A fitted model's guesses for known or invented materials

With ML-r2SCAN meta-GGA, we obtain for cubic Zr4Rh7Sn6 [Im-3m] an estimated band gap of 0.0 eV. With ML-r2SCAN meta-GGA, we obtain for cubic V10P3C5 [Pm-3n] an estimated band gap of 0.0 eV. Calculations on Nb10Ge6S [P-31m] with ML-DFT (PBEsol) yield an estimated band gap of 0.0 eV. Calculations on tetragonal Ba2MgGe2OSe6 [P-42_1m] with ML-r²SCAN+rVV10 yield an estimated band gap of 2.1 eV.